Neural-network predictions for real and hypothetical materials (not calculations).

When a NbAu₂(112̄0) [P6/mmm]/As₂Se₃(010) [P2₁/c] Schottky contact is calculated with ML-r²SCAN+rVV10 with HSE06 band edges (remark: this method failed a lab check), the electron barrier height is 1.28 eV.
When Mo₂O₅S (space group Pc) is calculated with ML-r²SCAN+rVV10, the compression modulus is 69 GPa.